Formula & Theory & Remark & Work of separation [J/m²] \\
\hline
hexagonal MoN(10$\bar{1}$0) on B3 AlSb(100) & ML-r2SCAN+rVV10 & this method failed a lab check & 2.07 \\
hexagonal TiB$_2$(0001) on cubic RuGe(100) & ML-r2SCAN+rVV10 & this method failed a lab check & 4.85 \\
cubic NiAl(111) on γ-Ca$_2$GeO$_4$(101) & ML-r2SCAN+rVV10 & this method failed a lab check & 1.61 \\
tetragonal FeGa$_3$(001) on cubic TaN(100) & ML-r2SCAN+rVV10 & this method failed a lab check & 2.10 \\